niobium monoboride (010)/cobalt aluminate (100) Schottky contact by ML-r2SCAN+rVV10 with HSE06 band edges (remark: this method failed a lab check) => electron barrier 2.66 eV
Fm-3m Ag(100) on R-3 Te4O9(0001) by ML-r2SCAN+rVV10 with HSE06 band edges (remark: this method failed a lab check) => electron barrier 0.30 eV